- monoclinic B₄N₂Ti (Pm, #6): ML-DFT-r2SCAN cohesive energy 6.44 eV per atom
- Hg2GeRuO5 (P1): ML-DFT-r2SCAN cohesive energy 3.85 eV per atom
- tetragonal FeSc₄ (I4/m, #87): ML-r2SCAN+rVV10 cohesive energy 4.29 eV per atom
- orthorhombic C₃MoTi₅ (Cmmm, #65): ML-DFT-r2SCAN cohesive energy 6.49 eV per atom
- tetragonal Au₃Sc₄Ta (P4/mmm, #123): ML-DFT-r2SCAN cohesive energy 4.91 eV per atom
- rhombohedral Mg₃PdSe₈Tl₂ (R3̄m, #166): ML-DFT-r2SCAN cohesive energy 3.13 eV per atom
- V2Ni9Mg (P4/mmm): ML-DFT-r2SCAN cohesive energy 4.63 eV per atom
- rhombohedral CsHf₆N₁₆Ti₈ (R3̄m, #166): ML-DFT-r2SCAN cohesive energy 6.74 eV per atom